VCrCu3P3O16 (space group C2/c) by ML-r²SCAN+U and HSE06 → electronic permittivity 4.05
CaMnVO4 (space group Cm) by ML-HSE06, on the structure from r²SCAN → electronic permittivity in HSE06 4.72
LiSmTe2 (space group R-3m) by ML-r²SCAN → electronic permittivity by r2SCAN 7.67
RbTm2Br2F17 (space group R32) by ML-HSE → electronic permittivity 2.26
CaGe4O9 (space group P321) by ML-r²SCAN → electronic permittivity by r2SCAN 3.25
lead nickel tungstate (space group P-1) by ML-HSE → electronic permittivity 5.70
LaDy2Si6N11 (space group Ima2) by ML-r²SCAN → electronic permittivity by r2SCAN 5.09
BeInGaSe4 (space group I-4) by ML-r²SCAN → electronic permittivity 6.67
CsPSe2 (space group I4mm) by ML-r²SCAN → electronic permittivity by r2SCAN 4.12
RbNa8Ga3P6 (space group Pnma) by ML-r²SCAN → electronic permittivity 6.53
Sr2Ir(OH)8 (space group P-1) by ML-r²SCAN → electronic permittivity by r2SCAN 3.28
orthorhombic CaGe2O5 by ML-HSE → electronic permittivity 3.49
Ni2PdSO2F3 (space group P2) by ML-r²SCAN+rVV10 and HSE06 → electronic permittivity 4.35
SrBa2GeS4 (space group P21/c) by ML-r²SCAN → electronic permittivity by r2SCAN 5.02
V2Bi8I4O25 (space group Pc) by ML-HSE06, on the structure from r²SCAN → electronic permittivity 5.15
TaSbO5 (space group P-1) by ML-r²SCAN → electronic permittivity by r2SCAN 4.48
MgHfGe2O6 (space group Pm) by ML-r²SCAN+U and HSE06 → electronic permittivity 3.68
Tl4V2S7 (space group P-3m1) by ML-HSE06, on the structure from r²SCAN → electronic permittivity in HSE06 6.71
ordered Zn0.75Mg0.25S (space group R3m) by ML-HSE → electronic permittivity 4.75
CaTiSe3 (space group Pnma) by ML-r²SCAN → electronic permittivity 15.4
BeGa2SiAs4 (space group I-42m) by ML-r²SCAN → electronic permittivity by r2SCAN 10.5
SrCd3CuRe2O12 (space group R3m) by ML-HSE → electronic permittivity 4.45
CaY2Si2S8 (space group Cc) by ML-HSE → electronic permittivity 4.96
palladium diphosphide (space group C2/c) by ML-r²SCAN → electronic permittivity 19.1